Estimated by a model fitted to DFT

Crystal; Method; W_sep [J/m²]
cubic calcium(110) on top of cubic zirconium nitride (100); ML-predicted r2SCAN+rVV10; 1.11
tetragonal BaNb₄O₆(100) on top of hexagonal LiPd(101̄1); ML-predicted r2SCAN+rVV10; 2.39
γ′-Cu₃Al(001) on top of 1T-PdTe₂(0001); ML-predicted r2SCAN+rVV10; 1.41
γ′-Cu₃Al(100) on top of marcasite-type copper diselenide (010); ML-predicted r2SCAN+rVV10; 1.21